Values estimated by a neural network for known or invented materials (not simulated directly).

When a N antisite on the Si site in trigonal trisilicon tetranitride (Si3N4) (P31c, #159) is calculated with ML-DD-RSH-CAM (remark: further charges may be stable), the (+1/0) donor level above the valence band is 1.79 eV.
When tetragonal In2HgIr (P42/mnm, #136) is calculated with ML-DFT-r2SCAN (remark: without LO-TO splitting), the maximum zone-center phonon frequency (no LO-TO splitting) is 217 1/cm.
When orthorhombic Ba3GeO (Pnma, #62) is calculated with ML-r2SCAN+rVV10 (remark: without LO-TO splitting), the maximum zone-center phonon frequency (no LO-TO splitting) is 305 1/cm.
When amorphous As35S6Se41Te18 is calculated with an ML model of a learned potential, the mass density (ρ) is 4.47 g/cc.
We ran ML-DFT-r2SCAN on rhombohedral Sn2Ca7Cs6Se6O26 (R-3m, #166) (temperature: 300) and found that its average lattice thermal conductivity κ_L at room temperature without isotope scattering (Boltzmann transport equation, r2SCAN) is 1.31 W m⁻¹ K⁻¹.
When a-B40Ni49Sc11 is calculated with ML-DFT-r2SCAN (remark: a learned potential made the glass; the modulus is about 15% above a fully relaxed glass's), the Young's modulus E is 169 GPa.
We ran ML-DFT-HSE06 on a-Al0.76Te0.2Sc0.04O1.6 (remark: a learned potential made the glass) and found that its predicted energy gap including band tails is 4.41 eV.
We ran ML-r2SCAN+rVV10 on MgAlGa3SiP6 (P-1) (temperature: 300) and found that its average lattice thermal conductivity κ_L at room temperature without isotope scattering (Boltzmann transport equation, r2SCAN) is 29.5 W m⁻¹ K⁻¹.
When rhombohedral CrNb3P6S24 (R3, #146) is calculated with ML-DFT-HSE06, the predicted band gap is 1.55 eV.
When monoclinic MnV3N2 (Pc, #7) is calculated with ML-DFT-r2SCAN, the predicted band gap is 0.00 eV.
When tetragonal Mg4Lu (I4/m, #87) is calculated with ML-DFT-r2SCAN, the ρ(300 K) is 13.4 μΩ cm.
We ran ML-DFT-r2SCAN on a dilute Sc impurity in cubic metallic rhodium (Rh) (Fm-3m, #225) and found that its enthalpy of dissolution of the solute from its elemental form is -2.36 eV.
We ran ML-DFT-r2SCAN on orthorhombic TaTi2CN2 (Immm, #71) and found that its E_form is -1.47 eV atom⁻¹.
We ran ML-r2SCAN+rVV10 on cubic PbSeS (Pa-3, #205) and found that its effective mass of electrons is 1.00 m_e.
When trigonal RuZrI6 (P31m, #157) is calculated with ML-r2SCAN+rVV10, the effective mass of electrons is 1.81 m_e.
We ran ML-r2SCAN+U and HSE06 on orthorhombic NiBaSi4O10 (P21212, #18) and found that its ε(0) is 6.9.
We ran an ML model of a dielectric-dependent hybrid + spin-orbit coupling on potassium niobate/lead metagermanate on SrHf0.25Ti0.75O3(001) (remark: this method failed a lab check) and found that its VBO (KNbO3 relative to PbGeO3) is -0.81 eV.
When triclinic C14H14Cl4O (P-1, #2) is calculated with ML-r2SCAN+rVV10, the effective mass of electrons is 6.2 m_e.
When hexagonal Ti3V6N8 (P63/mcm, #193) is calculated with ML-DFT-r2SCAN, the bulk modulus is 264 GPa.
When a tetragonal YGa7B8F32(101) slab (I-42m, #121) is calculated with ML-DFT-r2SCAN, the surface energy σ is 0.06 J/m².
We ran ML-DFT-r2SCAN on Na4Hf2Zr3O12 (R-3c) and found that its effective mass of electrons is 0.75 m_e.
When amorphous SiO2/HfO2 with an oxide layer of 75% Eu and 25% U is calculated with ML-DFT-r2SCAN (remark: a learned potential made the glass; this method failed a lab check; the HfO2 is largely crystalline), the shift in threshold voltage is -0.301 V.
When magnesium(0001) on a spinel-structured zinc gallate (001) substrate is calculated with ML-r2SCAN+rVV10 (remark: this method failed a lab check), the ideal work of separation (W_sep) is 1.56 J/m².
When lanthanum monotelluride (100) on top of CaIr2P2(10-10) is calculated with ML-r2SCAN+rVV10 with HSE06 band edges (remark: this method failed a lab check), the Schottky barrier Φ_n is 0.43 eV.